Estimates, from a fitted model

Columns: ML-estimated band gap [electron-volts]; ML-estimated volume per atom [Å³]
Be3GaCoO6 = 3.49, 8.4
BiHoW2O9 = 3.27, 13.7
Zn0.58Hg0.42Se = 0.95, 25
K2Gd2Sb2S9 = 1.97, 26
CsTi0.11W1.89O6 = 3.11, 15.7
Eu0.03Sr0.97AgAs = 0.66, 25
Sc0.11Ga0.89N = 3.47, 11.8
PbO0.125Te0.375Se0.35S0.15 = 0.40, 29